Learned estimates of DFT results for real and hypothetical materials.

We ran ML-r2SCAN meta-GGA on the a-SiO₂/a-HfO₂ heterostructure with a ternary oxide interlayer of 50 cation% Po and 50 cation% Tb (remark: a learned potential made the glass; this method failed a lab check; the HfO2 is largely crystalline) and found that its ΔVt is -0.741 V.

When the Ge₁₋ₓSnₓ (x = 0.125)–Al₀.₆₂₅Ga₀.₃₇₅As₀.₉₃₇₅P₀.₀₆₂₅ heterointerface, strained to GaAs (110) is calculated with ML-HSE06+SOC (remark: this method failed a lab check), the CBO (second layer − the first layer) is 0.42 eV.

We ran ML-r2SCAN+rVV10 on C₆H₁₀N₈Sn₂ [C2/c, monoclinic] and found that its predicted E_g is 3.19 eV.

When Nb8Se15 [P-1] is calculated with ML-r2SCAN+U, the predicted E_g is 0.00 eV.

When the (221̄) face of LaNi₂B₃O₈ [C2/c, monoclinic] is calculated with ML-r2SCAN meta-GGA, the surface energy γ is 0.86 J m⁻².

When a dilute Ba solute in Bi [R-3m] is calculated with ML-r2SCAN+rVV10, the solution energy referenced to the solute's elemental chemical potential is -1.31 eV.

We ran ML-r2SCAN+rVV10 on BiInS3 [P21/m] (at 300 K) and found that its k_L (no isotope scattering) is 1.68 W/m·K.

We ran ML-HSE06 hybrid DFT on the (100) surface of Li2MgV2O7 [P-421m] (from the bulk band edges) and found that its ionization potential (IP) is 8.03 eV.

When a tellurium-on-beryllium antisite defect in Be₄Sb₂Te₃ [P4̄m2, tetragonal] is calculated with ML-r2SCAN with HSE06 band edges (remark: further charges may be stable), the acceptor ionization energy (0/-) is 1.03 eV.

We ran ML-r2SCAN with HSE06's shift on a-Si₃₇Se₄₉S₁₄ (at.%) (remark: a learned potential made the glass; this method failed a lab check) and found that its predicted E_g (Tauc) is 2.62 eV.

When the (011) face of EuHo₂S₄ [Pnma, orthorhombic] is calculated with ML-r2SCAN meta-GGA (remark: 4f levels left out), the ionization potential (IP) is 3.56 eV.

We ran ML-r2SCAN+rVV10 on Bi₂CuSbSe₅ [Pnma, orthorhombic] and found that its shear modulus is 16.3 GPa.

We ran ML-r2SCAN meta-GGA on ScTi₂Co₄B₆W₄ [P3m1, trigonal] and found that its formation enthalpy is -0.50 eV per atom.

We ran ML-r2SCAN+rVV10 on Y₁₆ScAl₇As₈Se₂₄ [I4₁md, tetragonal] and found that its bulk modulus is 69 GPa.

When the HfGe/ZnO(0001̄) interface is calculated with ML-r2SCAN with HSE06 band edges (remark: this method failed a lab check), the barrier height Φ_Bn is 0.19 eV.

When RuAs₂(101) (Pnnm) covered by Cu₃Au(100) (Pm3̄m), fit 2 is calculated with ML-r2SCAN+rVV10 with HSE06 band edges (remark: this method failed a lab check), the barrier height Φ_Bn is 0.53 eV.

We ran ML-r2SCAN+rVV10 with HSE06 band edges on Ce(001) in contact with Hf-terminated SrHfO₃(010) and found that its barrier height Φ_Bn is 1.14 eV.

When YHf₂ZrTaC₅ [R3m, rhombohedral] is calculated with ML-r2SCAN meta-GGA, the formation enthalpy is -0.86 eV per atom.

We ran ML-r2SCAN meta-GGA on CaUBi₆PtO₁₄ [R3̄, rhombohedral] and found that its m_h* is 6.3 m_e.

We ran ML-r2SCAN+U on CsFeF₃ [C2/c, monoclinic] (remark: without LO-TO splitting) and found that its top zone-centre optical mode is 447 cm⁻¹.

We ran ML-r2SCAN meta-GGA on Nb₂AlPt [Pmmm, orthorhombic] and found that its shear modulus is 77 GPa.

We ran ML-r2SCAN+rVV10 on Ta(111) (Im3̄m)/K₃Sb(101̄0) (P6₃/mmc) (remark: this method failed a lab check) and found that its W_sep is 1.08 J m⁻².

When the (0001) surface of Tl2BaSe2 [R-3m] is calculated with ML-r2SCAN meta-GGA, the surface energy γ is 0.07 J m⁻².

When the Si/a-Ge₀.₇Zr₀.₃O₁.₃ interface is calculated with ML-r2SCAN with hybrid band edges (remark: a learned potential made the glass; this method failed a lab check), the conduction band offset (insulator relative to the semiconductor) is 0.98 eV.